Output of a DFT surrogate for real and hypothetical materials (not simulated directly)

| formula | space group | theory | result |
|---|---|---|---|
| TiTe contact on diamond(001) | - | ML-r²SCAN | interfacial energy 3.36 J/m2 |
| Na2LiAsSe4 | I-4m2 | ML-r²SCAN+rVV10 | estimated band gap 0.91 eV |